All values below are estimates from a machine-learned model of what the named method would give, not calculations or measurements. Some random noise has been added.

Note on Si on As's site next to W on Ga's site in CuAu-I ordered InGaAs2 (P-4m2, an ordered alloy): binding energy E_b (energy cost of separating the pair) for neutral defects with surrogate HSE06 is about -0.1 eV.
For the pairing energy (positive means attraction) for neutral defects of the Cl_{O}-Zn_{i} complex in alpha-aluminum oxide (No. 167), surrogate HSE06 yields -1.3 eV.
The short answer is that the surrogate HSE06 binding energy of the complex for neutral defects (energy released on pairing) for the Na_Ge–Cr_i pair in α-quartz GeO2 (P3_121, no. 152) is 9.0 eV.
Property: pairing energy (neutral defects, isolated defects minus complex); system: a complex of a H interstitial defect and a vanadium interstitial defect in gallium antimonide-I; surrogate HSE06 value: 2.2 eV.
Note on the Ba_C-S_C associate in diamond (C): pair binding energy (neutral pair from neutral constituents, positive means attraction) with surrogate HSE06 is 2.7 eV.
For the H–Fe complex (H_{O}–Fe_{Sn}) in rutile tin dioxide (P4₂/mnm), the binding energy (positive if they attract) (between neutral defects) at the surrogate HSE06 level of theory is 0.74 eV.
The entry for a vacancy of B next to interstitial Pt in cubic BAs (F-43m) records the surrogate HSE06 pairing energy for neutral pair from neutral constituents (energy cost of separating the pair) as 4.6 eV.
Note on the Y_W substitutional defect as a nearest neighbour of barium occupying one W site in WS<sub>2</sub> monolayer: binding energy (separated minus paired, all defects neutral) with surrogate HSE06 is about 0.73 eV.
In the case of a pair made of an O vacancy defect and Ag on the Y site in cubic yttrium oxide (Ia$\bar{3}$, cubic), the E$_{bind}$ for neutral pair from neutral constituents (energy released on pairing) from surrogate HSE06 is 6.92 eV.
Note on interstitial Ti adjacent to interstitial Al (Ti_{i}–Al_{i}) in zinc-blende ZnS: binding energy (energy cost of separating the pair) for neutral pair from neutral constituents with surrogate HSE06 is 1.7 eV.
In this work, the binding energy (positive if they attract) (between neutral defects) for a scandium–carbon defect pair (Sc$_{i}$–C$_{Zn}$) in wurtzite ZnO at the surrogate HSE06 level is 2.88 eV.
Entry for the boron-on-W substitution directly beside carbon substituting for S in WS<sub>2</sub> monolayer: surrogate HSE06 neutral-pair binding energy (positive when the pair is more stable than its separate neutral parts) = 1.6 eV.
The table lists the surrogate HSE06 Eb for neutral pair from neutral constituents (positive means attraction) for the Mo interstitial adjacent to an O vacancy in rutile (titania) as about 0.07 eV.
The surrogate HSE06 prediction for the binding energy Eb (neutral pair from neutral constituents, positive if bound) of the complex formed by B at an interstitial site and N incorporated on the O sublattice in tetragonal strontium titanate is 3.22 eV.
[surrogate HSE06] The binding energy E_b (> 0 is attractive) for neutral defects for interstitial Zn next to interstitial Zn in cubic BAs (F-43m) is about 0.83 eV.
